{"formula": "orthorhombic CsK2Ag2Cl7", "sg": "C222", "xc": "ML-r2SCAN+rVV10", "states at Fermi level [per eV per atom]": 0.22}
{"formula": "rhombohedral RaCaF4", "sg": "R-3m", "case": "(01-12) surface plane", "xc": "ML-DFT-r2SCAN", "filled surface states above valence top [eV]": 0.25}
{"formula": "monoclinic FrUO3Br", "sg": "P2_1/m", "xc": "ML-r2SCAN+rVV10 shifted to the HSE06 gap", "refractive index at 589 nm": 1.9}
{"formula": "rhombohedral Na3VO3Te", "sg": "R3c", "xc": "ML-DFT-r2SCAN", "cohesive energy [eV/atom]": 4.3}